Estimates for ideal, clean interfaces

Al(111) deposited on Pd2Si(10−11) (Fe2P structure) by ML-estimated r²SCAN+rVV10 (remark: this method has passed no lab check, and failed one on pairs that react) -> work of separation 2.71 J/m²
tetragonal W5Si3(101)/tetragonal CuGaTe2(110) interface by ML-estimated r²SCAN+rVV10 (remark: this method failed a lab check: work of separation) -> work of separation 1.89 J/m²
P4mm BaTiO3(100) on I-4 ZnAl2Se4(001) by ML-estimated r²SCAN+rVV10 -> work of separation 1.5 J/m²
rutile IrO2(100)/orthorhombic TiSi(110) interface by ML-estimated r²SCAN+rVV10 -> work of separation 4.44 J/m²
cubic SrMg(100)/tetragonal Hf2Si(001) interface by ML-estimated r²SCAN+rVV10 -> work of separation 2.23 J/m²
orthorhombic MoP2(010)/fcc Al(100) interface by ML-estimated r²SCAN+rVV10 -> work of separation 1.66 J/m²
I4/mcm Mo5Ge3(100) on I-42d SiO2(001) by ML-estimated r²SCAN+rVV10 (remark: this method failed a lab check: work of separation) -> work of separation 1.99 J/m²
orthorhombic NbB(111)/hexagonal MoS2(0001) interface by ML-estimated r²SCAN+rVV10 (remark: this method failed a lab check: work of separation) -> work of separation 1.04 J/m²
hexagonal Co(0001)/tetragonal BaWO4(101) interface by ML-estimated r²SCAN+rVV10 (remark: this method failed a lab check: work of separation) -> work of separation 0.5 J/m²
tetragonal FeNi(100)/hexagonal AlN(10-10) interface by ML-estimated r²SCAN+rVV10 (remark: this method failed a lab check: work of separation) -> work of separation 2.18 J/m²
L10 MnPt(110)/cubic LaPb3(100) interface by ML-estimated r²SCAN+rVV10 -> work of separation 2.25 J/m²
Ir(111) deposited on TiAl-terminated Ti3AlC(001) (antiperovskite structure) by ML-estimated r²SCAN+rVV10 (remark: this method has passed no lab check, and failed one on pairs that react) -> work of separation 4.76 J/m²
Fd-3m MgAl2O4(110) on Pm-3m BaZrO3(110) by ML-estimated r²SCAN+rVV10 -> work of separation 2.8 J/m²
Fm-3m La(111) on F-43m BN(110) by ML-estimated r²SCAN+rVV10 (remark: this method failed a lab check: work of separation) -> work of separation 1.7 J/m²
hexagonal Hf(10-10)/hexagonal C(0001) interface by ML-estimated r²SCAN+rVV10 -> work of separation 1.1 J/m²
Au(111) deposited on YB2(10−11) (aluminium diboride structure) by ML-estimated r²SCAN+rVV10 (remark: this method has passed no lab check, and failed one on pairs that react) -> work of separation 2.62 J/m²
orthorhombic Ru5Si3(010)/fcc Ag(111) interface by ML-estimated r²SCAN+rVV10 -> work of separation 2.53 J/m²
Fd-3m Bi2Sn2O7(110) on F-43m ScNiSb(110) by ML-estimated r²SCAN+rVV10 -> work of separation 1.54 J/m²
double perovskite Ca3WO6(010)/orthorhombic LaCrO3(100) interface by ML-estimated r²SCAN+rVV10 -> work of separation 2.98 J/m²
Sr(001) deposited on N-terminated Ti3AlN(111) (antiperovskite structure) by ML-estimated r²SCAN+rVV10 (remark: this method has passed no lab check, and failed one on pairs that react) -> work of separation 1.75 J/m²
Pm-3m TiRu(110) on C2/c Ta6S(100) by ML-estimated r²SCAN+rVV10 -> work of separation 3.99 J/m²
hexagonal Zr5Al3C(0001)/cubic MgAg(111) interface by ML-estimated r²SCAN+rVV10 -> work of separation 3 J/m²
hexagonal HfB2(11-20)/orthorhombic InOF(011) interface by ML-estimated r²SCAN+rVV10 (remark: this method failed a lab check: work of separation) -> work of separation 2.32 J/m²
hexagonal Sr(10-10)/hexagonal MoS2(0001) interface by ML-estimated r²SCAN+rVV10 (remark: this method failed a lab check: work of separation) -> work of separation 1.18 J/m²